Task: estimate the ML-r2SCAN result for BaCa2Pb6O12 (R3m).
Answer: ε<sub>inf</sub> 5.43